# Surrogate-model predictions

[ML-r2SCAN+rVV10] ML WSSe (S side down)/Nb2CS2: unrelaxed work of adhesion = 0.34 J/m^2
[ML-r2SCAN+rVV10] ML GeS/Os(0001): unrelaxed work of adhesion = 2.40 J/m^2
[ML-r2SCAN+rVV10] ML α-In2Se3 (octahedral In down)/MoSi2(110): unrelaxed work of adhesion = 1.24 J/m^2
[ML-r2SCAN+rVV10] ML h-BN/VS2: unrelaxed work of adhesion = 0.29 J/m^2
[ML-r2SCAN+rVV10] monolayer BiOBr on Ir(111): unrelaxed work of adhesion = 0.44 J/m^2
[ML-r2SCAN+rVV10] ML MoSSe (Se side down)/TiS2: unrelaxed work of adhesion = 0.30 J/m^2
[ML-r2SCAN+rVV10] monolayer SnSe on Tl(10-10): unrelaxed work of adhesion = 0.50 J/m^2
[ML-r2SCAN+rVV10] monolayer MoS2 on NiTe2: unrelaxed work of adhesion = 0.30 J/m^2